These calculated values have been blurred a little, so none is exact.

The approximate r²SCAN value of the minimum segregation energy for Os in Ta at 700 K is about 0.08 eV.
For the Br interstitial at the interface between the Ge layer and the underlying Si₀.₂₅Ge₀.₇₅(001) (impurity sheet density 1.59×10¹⁴ cm⁻²) (remark: the alloy is an ordered stand-in), the approximate r²SCAN energy at an interstitial site in the interface with respect to the main interfacial site is about 0.02 eV.
For the metastable (1+/0) defect level below the bottom of the conduction band for a nearest-neighbor Mg_Al–V_O pair in θ-Al₂O₃, the approximate HSE value is 2.7 eV.
When a nearest-neighbor B_Ge–C_Ge pair in diamond-cubic Ge is treated with approximate r²SCAN, the minimum computed energy of the pair at 4.71 Å relative to the pair at its shortest separation (total charge -1) is about -0.5 eV.
For a nearest-neighbor N_O–V_O pair in tetragonal HfSiO₄ (I4₁/amd, tetragonal), approximate HSE gives the metastable (2-/3-) defect level below the bottom of the conduction band as about 0.6 eV.
Next is ML tin monoxide in contact with ruthenium(101̄1), where approximate r²SCAN+rVV10 puts the unrelaxed interfacial cleavage energy at about 1.80 J m⁻².
For a nearest-neighbor F_O–F_O pair in alpha-BeO (remark: F_O–F_O(-3) may not be converged; F_O–F_O(-4) may not be converged; the host may rearrange around F_O–F_O(-4)), the approximate PBE0 (3-/4-) defect level above the top of the valence band is 9.08 eV.
Evaluating the segregation energy with respect to a bulk site for B for Si in plane 3 (site 1, with 4 Si as neighbours) at a contact of amorphous Ti0.50Si0.50 on Si, sample 23 with approximate HSE06 with spin–orbit coupling gives about -1.0 eV.
Note that the approximate r²SCAN dopant energy at the interface relative to that in bulk InP for As- or P-site Te at the In₀.₅Ga₀.₅As-on-InP(001) interface (impurity sheet density 0.72×10¹⁴ cm⁻²) is about -0.06 eV.
Checked the approximate HSE dopant energy at the interface relative to that in bulk GaN for Al- or Ga-site Sn at the AlN-on-GaN(0001) interface (impurity sheet density 2.85×10¹⁴ cm⁻²) and got 0.08 eV.
With exchange and correlation described by approximate r²SCAN, the maximum saddle-point energy of jumps in which the solute moves for diffusion of Ni-site Cu via Ni vacancies in orthorhombic NiSi is about 2.4 eV.
In approximate r²SCAN+rVV10 with HSE06 band edges, the VBM of Na₂Se relative to Ba₃As₁₄ associated with cubic sodium selenide (110)/monoclinic Ba₃As₁₄(001) is about -0.52 eV.
The approximate r²SCAN functional places the activation barrier for 3D migration (upper bound) for W interstitial migration in α-quartz GeO₂ (doubly positive) (remark: r2SCAN's barrier changed by +0.51 eV from the smaller supercell to the larger, so it may not be converged in the cell's size; In r2SCAN a form with the displaced host atom further from the guest, or the host further rearranged, lies up to 0.1 eV below the lowest compact form) at 2.60 eV.
